Estimates for ideal, clean interfaces

[surrogate r²SCAN+rVV10] WC(11-20) [P-6m2]/Pt2B(0001) [P63/mmc] interface: work of separation = 4.36 J/m²
[surrogate r²SCAN+rVV10] Au(110) [Fm-3m]/Ni3Se2(01-12) [R32] interface: work of separation = 1.21 J/m²
[surrogate r²SCAN+rVV10] Al(100) [Fm-3m]/MgH2(110) [P42/mnm] interface (remark: this method failed a lab check: work of separation): work of separation = 0.67 J/m²
[surrogate r²SCAN+rVV10] Sb(0001) on OsB2(110) (ruthenium diboride structure) (remark: this method has passed no lab check, and failed one on pairs that react): work of separation = 1.24 J/m²